Surrogate-model predictions

C2/m MnPS<sub>3</sub>(001) on P4<sub>2</sub>/ncm AuI(001) by ML-r2SCAN+rVV10 => interface separation energy 0.2 J m-2
P2<sub>1</sub>/m MoTe<sub>2</sub>(001) on I4<sub>1</sub>/amd TbPO<sub>4</sub>(100) by ML-r2SCAN+rVV10 (remark: this method failed a lab check: work of separation) => interface separation energy 0.3 J m-2
P6<sub>3</sub>/mmc BN(0001) on P4/nmm BaHCl(001) by ML-r2SCAN+rVV10 => interface separation energy 0.2 J m-2
Cmcm ZrSi(001) on P2<sub>1</sub>/m MoTe<sub>2</sub>(001) by ML-r2SCAN+rVV10 => interface separation energy 1 J m-2
CaWO<sub>4</sub>(112) (scheelite type) with a Be(0001) overlayer by ML-r2SCAN+rVV10 (remark: this method failed a lab check: a work of adhesion's change between two substrates) => work of interfacial separation per unit area 0.7 J m-2
R-3m TlErS<sub>2</sub>(0001) on Fm-3m CaO(100) by ML-r2SCAN+rVV10 => interface separation energy 0.2 J m-2
P6/mmm YB<sub>2</sub>(10-10) on C2/m MgMoO<sub>4</sub>(110) by ML-r2SCAN+rVV10 (remark: this method failed a lab check: work of separation) => interface separation energy 2.1 J m-2
P-3m1 Zr<sub>5</sub>Te<sub>6</sub>(11-20) on P-3m1 Nd<sub>2</sub>O<sub>2</sub>S(0001) by ML-r2SCAN+rVV10 (remark: this method failed a lab check: work of separation) => interface separation energy 1.1 J m-2